Estimates, from a fitted model

# ML-estimated rigidity modulus [GPa]; ML-estimated volume modulus [GPa]; ML-estimated energy of formation [eV per atom]; ML-estimated mean atomic volume [Å³ per atom]
As3 Au2 Ba1 Lu3 O16 | 35, 71, -2.22, 14.89
B2 Gd1 Ge1 Rh2 | 70, 170, -0.73, 13.76
Dy1.6Sm0.4S3 | 37, 80, -2.35, 22.6
trigonal Y0.01Cd2.792Mg0.698Sb2 (No. 164) | 13, 45, -0.18, 26.8
In1 Ti4 | 50, 110, -0.16, 17.93
Eu2 Mn3 O12 Si3 | 56, 130, -2.94, 11.82
Ag1 Cd1 Sb1 | 17, 61, -0.06, 23.0
Pd1 Pt1 Te1 | 33, 150, -0.31, 18.14